Learned estimates of DFT results (not calculations)

ML-HSE06 run on Sc3InS6 [R3, No. 146], Zr_Sc defect (remark: further charges may be stable) finished: charge-state transition level (-1/0) referenced to the VBM = 2.35 eV
ML-HSE06 run on Sr3Cr2RuO9 [P-3m1, No. 164] finished: estimated bandgap = 1.36 eV
ML-r²SCAN run on MnPdSi2O8 [P-3, No. 147] finished: B_0 = 59 GPa
ML-r2SCAN+rVV10 with HSE06 band edges run on P4/mmm NbRu(101) on Imma Zn2SnO4(010) [spinel (110)] (remark: this method failed a lab check) finished: n-type Schottky barrier height = -0.06 eV
ML-r²SCAN run on CrMg6Sn [P4/mmm, No. 123] finished: B_0 = 47.6 GPa
an ML model of a dielectric-dependent hybrid + spin-orbit coupling run on AgNbO3/Sr0.5Ca0.5Sn0.25Ti0.75O3 on AgSbO3(001) (remark: this method failed a lab check) finished: conduction band offset of the second layer with respect to the first layer = 0.82 eV
ML-r²SCAN run on Ba6AuAs [P-31c], (21-31) surface finished: E_surf = 0.35 J m⁻²
ML-r2SCAN and r2SCAN+rVV10 run on Mn5Tl5Cu3Ge2Te10 [Aea2, No. 41] finished: static ε_r = 27.4
ML-HSE06 run on Li2Fe2O7·2H2O [Cc] finished: estimated bandgap = 2.52 eV
ML-r²SCAN run on Na8Si3SnHgTe8 [P-1] finished: r2SCAN-calculated ε_inf = 6.61
ML-r²SCAN run on Sr3Al deposited on amorphous HfSiO4 (remark: a learned potential made the glass) finished: work of separation W_sep without relaxation = 2.59 J m⁻²
ML-r2SCAN with HSE06 band edges run on La3S4 on top of 6H-SiC(0001) (remark: this method failed a lab check) finished: n-type Schottky barrier height = 0.40 eV
ML-r2SCAN+rVV10 with HSE06 band edges run on RbI(100) with a δ-NbN(100) overlayer (remark: this method failed a lab check) finished: n-type Schottky barrier height = 0.90 eV
ML-HSE06 + spin-orbit coupling run on In0.4375Al0.5625As/Hg0.125Mg0.875Se on InP(110) (remark: this method failed a lab check) finished: valence band offset of the first layer with respect to the second layer = 1.24 eV
ML-r2SCAN+rVV10 run on DyPd2Si2 [I4/mmm] finished: formation energy from the elements = -1.00 eV/atom
ML-r2SCAN+D3 run on melt-quenched amorphous Se0.48S0.36Si0.16 (remark: a learned potential made the glass) finished: per-atom formation energy = -0.21 eV/atom